Rough figures, taken from calculations and perturbed at random.

Note on S migration by the interstitial mechanism in HfSiO4 (I41/amd, zircon-type, charge +2): upper bound on the migration barrier (in all three dimensions) with approximate DFT (r2SCAN) is 1.6 eV.
The approximate HSE06+SOC value of the electron barrier from the first layer into the second for the ZnxCd1−xS (x = 0.0625)/Hg0.125Zn0.625Mg0.25Se heterojunction, (001) orientation, at the in-plane lattice constant of CdS is about 0.43 eV.
Result for substitutional Al on the Sc site adjacent to substitutional F on the O site (AlSc–FO) in cubic O3Sc2, approximate DFT (r2SCAN) level, lowest energy found relative to the nearest pair (charge +1, 4.41 Å apart): 0.00 eV.
The vacancy formation energy obtained with approximate DFT (r2SCAN) for diffusion of Ir-site Cu via Ir vacancies in Ir is 1.62 eV.
Approximate DFT (r2SCAN) predicts the lowest energy found relative to the nearest pair (charge +1, 5.68 Å apart) for a substitutional C dopant adjacent to a substitutional P dopant (CGe–PGe) in Ge to be about -0.47 eV.
For the solute-vacancy binding energy (positive if they attract) for diffusion of Al-site W via Al vacancies in Al, the approximate DFT (r2SCAN) value is 0.08 eV.
